Estimates for ideal, clean interfaces

P63/mmc Zr2InN(0001) on I4/mcm CuAl2(110); ML-predicted r2SCAN+rVV10; work of separation per unit area: 3.45 J m-2
CoAl (110) bonded to 4H-type SiC (10−10); ML-predicted r2SCAN+rVV10 (remark: this method failed its lab check); interface separation energy: 2.97 J m-2
film of YH2 (110) (Fm-3m) on Mg4Nb2O9 (0001) (P-3c1); ML-predicted r2SCAN+rVV10 (remark: this method failed a lab check: work of separation); work of separation per unit area: 1.45 J m-2
film of RuB2 (100) (Pmmn) on Li3N (11-20) (P6/mmm); ML-predicted r2SCAN+rVV10 (remark: this method failed a lab check: work of separation); work of separation per unit area: 2.99 J m-2
Pd (001) bonded to YAlO3 (001); ML-predicted r2SCAN+rVV10 (remark: this method failed a lab check: a work of adhesion's change between two substrates); interface separation energy: 1.5 J m-2
film of ZrSi2 (010) (Cmcm) on VTc (111) (Pm-3m); ML-predicted r2SCAN+rVV10; work of separation per unit area: 5.37 J m-2
film of AlB2 (0001) (P6/mmm) on ZrGe2 (010) (Cmcm); ML-predicted r2SCAN+rVV10; work of separation per unit area: 3.27 J m-2
Al(111) on Bi2O3(−101) (bismite structure); ML-predicted r2SCAN+rVV10 (remark: this method failed a lab check: a work of adhesion's change between two substrates); interface separation energy: 1.15 J m-2
Pnma ZrGe(110) on Cmcm TaB(001); ML-predicted r2SCAN+rVV10; work of separation per unit area: 3.37 J m-2
Fd-3m MgAl2O4(111) on P63/mmc WS2(0001); ML-predicted r2SCAN+rVV10; work of separation per unit area: 0.91 J m-2
film of Cu3Au (100) (Pm-3m) on Ti3Al (10-10) (P6_3/mmc); ML-predicted r2SCAN+rVV10; work of separation per unit area: 3.86 J m-2
film of Ti6O (10-10) (P-31c) on BaS3 (001) (P-42_1m); ML-predicted r2SCAN+rVV10 (remark: this method failed a lab check: work of separation); work of separation per unit area: 4.37 J m-2
Sn (100) bonded to Ta2Si (112); ML-predicted r2SCAN+rVV10 (remark: this method has passed no lab check, and failed one on pairs that react); interface separation energy: 2.37 J m-2
film of YAlO3 (001) (Pnma) on InAs (110) (F-43m); ML-predicted r2SCAN+rVV10; work of separation per unit area: 0.89 J m-2
film of Gd3BiO3 (20-1) (C2/m) on PbTiO3 (100) (P4mm); ML-predicted r2SCAN+rVV10; work of separation per unit area: 1.72 J m-2
film of MgAu (111) (Pm-3m) on LaCuO2 (11-20) (R-3m); ML-predicted r2SCAN+rVV10 (remark: this method failed a lab check: work of separation); work of separation per unit area: 1.12 J m-2
film of Sr2Ru3O10 (100) (C2/m) on Zr3Al3C5 (0001) (P6_3/mmc); ML-predicted r2SCAN+rVV10; work of separation per unit area: 3.22 J m-2
film of Cu2ZnGeS4 (110) (I-42m) on Ta3N5 (001) (Cmcm); ML-predicted r2SCAN+rVV10; work of separation per unit area: 1.05 J m-2
film of Ni3C (01-12) (R-3c) on Au (110) (Fm-3m); ML-predicted r2SCAN+rVV10; work of separation per unit area: 3.21 J m-2
film of SrNbO3 (101) (Pnma) on Ta2AlC (0001) (P6_3/mmc); ML-predicted r2SCAN+rVV10; work of separation per unit area: 3.25 J m-2
film of Ru (10-11) (P6_3/mmc) on SiO2 (110) (I-42d); ML-predicted r2SCAN+rVV10 (remark: this method failed a lab check: work of separation); work of separation per unit area: 1.85 J m-2
film of LaSn3 (110) (Pm-3m) on AgScSe2 (10-10) (P-3m1); ML-predicted r2SCAN+rVV10 (remark: this method failed a lab check: work of separation); work of separation per unit area: 1.23 J m-2
film of LaRh2 (111) (Fd-3m) on TiAl3 (101) (I4/mmm); ML-predicted r2SCAN+rVV10; work of separation per unit area: 3.18 J m-2
film of HfSi (110) (Pnma) on K3AuO (100) (Pm-3m); ML-predicted r2SCAN+rVV10 (remark: this method failed a lab check: work of separation); work of separation per unit area: 0.82 J m-2